Rough figures, taken from calculations and perturbed at random

4H-SiC (P63mc), Al_Si-B_Si pair; approximate HSE06; binding energy for E_F pinned at the conduction band's bottom -0.42 eV
monoclinic HfO2, Ca_Hf-V_O pair; approximate HSE06 (remark: the host may rearrange around Ca_Hf–v_O(+2); a lower state of Ca_Hf–v_O(+2) may be missing); location of ε(+2/0) above the valence band edge 0.66 eV